{"compound": "YB12/ZnS(001) contact", "method": "ML-r²SCAN", "interfacial energy [J/m2]": 1.35}
{"compound": "ZnO", "space_group": "No. 225", "system": "Zn vacancy migration, ion charge: 2, path: the easiest", "method": "ML-r2SCAN+U on a learned potential's paths", "migration energy [eV]": 0.90}
{"compound": "bilayer 1T-Ta2CS2", "method": "ML-r2SCAN+rVV10", "remark": "this method failed a lab check", "work of separation W_sep [J/m2]": 0.380}
{"compound": "ScAs/Ge(111) contact", "method": "ML-r2SCAN with HSE06 band edges", "remark": "this method failed a lab check", "ΦBn [eV]": 0.33}